# Machine-learning estimates for known or invented materials

crystal, symmetry, case, method, remark, result
Ge16Sb11Te73 glass, -, -, an ML model of a learned potential, -, mass density 5.64 g/cm^3
Fd-3m YNi2(111) on P-3m1 HfS2(0001), -, -, ML-r2SCAN+rVV10 with HSE06 band edges, this method failed a lab check, Φ_Bn 0.21 eV
Na2La, "P6_3/mmc, No. 194", -, ML-r2SCAN meta-GGA, -, plasma frequency 2.21 eV
Rb2SrP4O12, "I-4, No. 82", calculated at 300 K, ML-r2SCAN meta-GGA, -, lattice thermal conductivity κ_pure of isotopically pure material 1.00 W/m·K